ML-r²SCAN gives an isolated Ge impurity in hexagonal Hf (hafnium) [P6₃/mmc, #194] a solution energy relative to the elemental solute of -0.63 eV. ML-r²SCAN+rVV10 with HSE06 band edges gives F-43m BN(110) on R3c LiTaO3(11-20) an E_v(film) - E_v(substrate) of 1.94 eV. ML-r²SCAN with HSE06 band edges predicts that Au replacing P (Au_P) in tetragonal MgP₂ [P4₃2₁2, #96] (remark: further charges may be stable) has a (0/1+) thermodynamic transition level above the valence band edge of 0.50 eV. ML-r²SCAN+rVV10 with HSE06 band edges predicts that GaSe monolayer in contact with NbC(100) (remark: this method failed a lab check) has an electron Schottky barrier of 0.38 eV. ML-r²SCAN+rVV10 gives Ru(0001) bonded to Nb-terminated NbB₂(0001) (aluminium diboride type) (remark: this method failed a lab check) a reversible work per unit area to separate the interface into two free surfaces of 5.99 J m⁻². ML-r²SCAN+rVV10 with HSE06 band edges gives R-3m TlBiS2(0001) on F-43m ZnSe(111)A an E_v(film) - E_v(substrate) of 0.50 eV. ML-r²SCAN gives orthorhombic Zr₃Zn₂Ag₄B₃Ir₂Pt [Imm2, #44] a modulus of rigidity of 67 GPa. ML-r²SCAN gives Co deposited on Ge(111) an interfacial energy of 1.51 J m⁻². ML-r²SCAN predicts that a neutral O vacancy (V_O) in orthorhombic MgTiO₃ (magnesium metatitanate) [Pnma, #62] (at the O-rich extreme) has a formation energy E_f of 5.79 eV. ML-r²SCAN predicts that Sr in Cu at 400 K has a Gibbs free energy of grain boundary segregation of -2.00 eV. an ML model of the study of adsorption in HSE06 (starting from r²SCAN's structures) predicts that tetragonal Co₅Rh₄(301) [I4/mmm, #139] has a ΔE_ads(CO) at the HSE06 level of -1.94 eV. ML-r²SCAN predicts that cubic Ta₃Ag₂N(310) [P4₁32, #213] has a work function φ of 4.04 eV. an ML model of a dielectric-dependent hybrid+SOC predicts that the junction between CaZrO₃ and PbGeO₃ on a (001) Ba₀.₅Pb₀.₅TiO₃ substrate (remark: this method failed a lab check) has an E_c(second layer) - E_c(first layer) of -3.99 eV. ML-r²SCAN with HSE06's shift predicts that glassy Se₀.₈₃P₀.₁₇ (remark: a learned potential made the glass; this method failed a lab check) has an estimated E_g (Tauc) of 1.51 eV. ML-r²SCAN gives Nb3Pt on amorphous HfSiO4 (remark: a learned potential made the glass; this method failed a lab check) an effective workfunction Φ_eff of 4.15 eV. ML-r²SCAN+U gives triclinic BaCrSb₂O₇(011) [P1̄, #2] (from the bulk band edges) an ionization energy of 4.36 eV. ML-r²SCAN+rVV10 predicts that Pb(111) bonded to Al-terminated Ti₃AlC₂(0001) (312 MAX type) (remark: this method failed a lab check) has a reversible work per unit area to separate the interface into two free surfaces of 1.28 J m⁻². ML-r²SCAN predicts that BaMg on top of SiO₂ (remark: a learned potential made the glass; this method failed a lab check) has an effective workfunction Φ_eff of 2.84 eV. ML-HSE predicts that monoclinic La₄Ge₃S₁₂ [Cm, #8] has an ε_inf of 5.84. ML-r²SCAN with HSE06's shift predicts that glassy Si₀.₅₇La₀.₃₂B₀.₁₁O₁.₇₈ (remark: a learned potential made the glass; this method failed a lab check) has an estimated E_g (Tauc) of 6.52 eV. ML-r²SCAN predicts that tetragonal DyHfTaO₆ [I4̄, #82] has a bulk modulus of 185 GPa. ML-r²SCAN+U gives monoclinic Ca₂MnVO₆(010) [P2₁/c, #14] (from the bulk band edges) an ionization energy of 5.67 eV. ML-r²SCAN, quasi-harmonic to first order predicts that Ca2SnS4 [Fddd] has a r²SCAN orientation-averaged coefficient of linear thermal expansion at 300 K of 12.5 ×10⁻⁶ K⁻¹. ML-r²SCAN with HSE06 band edges gives a Li vacancy (V_Li) in rhombohedral LiBe₄As₃ [R3m, #160] (Δμ at the growth limit of lowest defect ΔH_f) (remark: further charges may be stable) a midgap formation energy of -0.40 eV.